Machine-learning estimates, not calculations

When B on In's site next to Cl on O's site in bixbyite In2O3 (Ia-3) is calculated with estimated HSE06, the binding energy (B(In)^1+ + Cl(O)^1+ -> (B(In)–Cl(O))^2+, positive = bound) is 0.44 eV.
We ran estimated HSE06 on the molybdenum–carbon complex (Mo(Si)–C(i)) in zircon (ZrSiO4) and found that its binding energy (Fermi energy at the valence band edge, positive = bound) is -2.41 eV.
We ran ML-estimated HSE06 on the chlorine–copper complex (Cl(O)–Cu(i)) in α-Al2O3 (R-3c) and found that its binding energy (Cl(O)^1- + Cu(i)^1- -> (Cl(O)–Cu(i))^2-, positive = bound) is 0.85 eV.
When the magnesium–manganese complex (Mg(Hf)–Mn(i)) in polar orthorhombic HfO2 (Pca21) is calculated with ML-HSE06, the binding energy (Fermi energy at the conduction band edge, positive = bound) is -0.54 eV.
When C on As's site next to Ti on Ga's site in CuAu-I ordered InGaAs2 (P-4m2) (an ordered alloy) is calculated with ML-estimated HSE06, the binding energy (Fermi energy at mid-gap, positive = bound) is 0.41 eV.
When the aluminum–boron complex (AlMo–BMo) in 2H-MoS2 (P63/mmc) is calculated with estimated HSE06, the binding energy (Fermi energy at the valence band edge, positive = bound) is 0.71 eV.
We ran ML-HSE06 on Ge on Ga's site next to interstitial Co in zinc-blende GaAs (F-43m) and found that its binding energy (Fermi energy at mid-gap, positive = bound) is -0.41 eV.
We ran ML-estimated HSE06 on the zinc–fluorine complex (Zn(Ca)–F(i)) in α-CaF2 and found that its binding energy (neutral pair from neutral constituents, positive = bound) is 0.51 eV.
When the silver–oxygen complex (AgLa–OLa) in hexagonal La2O3 (P-3m1) is calculated with ML-HSE06, the binding energy (Fermi energy at the conduction band edge, positive = bound) is -0.67 eV.
When Ag on C's site next to Pt on Si's site in 4H-SiC (P63mc) is calculated with ML-estimated HSE06, the binding energy (Ag(C)^0 + Pt(Si)^0 -> (Ag(C)–Pt(Si))^0, positive = bound) is 2.07 eV.
When the carbon–gallium complex (CO–GaZn) in zincite (ZnO) is calculated with ML-predicted HSE06, the binding energy (C(O)^1- + Ga(Zn)^1+ -> (C(O)–Ga(Zn))^0, positive = bound) is 1 eV.
When the boron–strontium complex (BSi–SrSi) in alpha-quartz SiO2 is calculated with ML-predicted HSE06, the binding energy (neutral pair from neutral constituents, positive = bound) is 2.49 eV.
When the hafnium–hydrogen complex (Hf(B)–H(i)) in c-BN is calculated with ML-HSE06, the binding energy (Hf(B)^1+ + H(i)^1- -> (Hf(B)–H(i))^0, positive = bound) is 2.44 eV.
When the antimony–zinc complex (SbHf–ZnSi) in zircon-type HfSiO4 is calculated with surrogate HSE06, the binding energy (Sb(Hf)^1+ + Zn(Si)^2- -> (Sb(Hf)–Zn(Si))^1-, positive = bound) is 1.13 eV.
We ran ML-predicted HSE06 on the selenium–sodium complex (Se(S)–Na(i)) in 2H-WS2 (P63/mmc) and found that its binding energy (Fermi energy at the valence band edge, positive = bound) is -0.08 eV.
When the sulfur–nickel complex (S(O)–Ni(i)) in MgO (Fm-3m) is calculated with estimated HSE06, the binding energy (S(O)^0 + Ni(i)^1+ -> (S(O)–Ni(i))^1+, positive = bound) is 0.31 eV.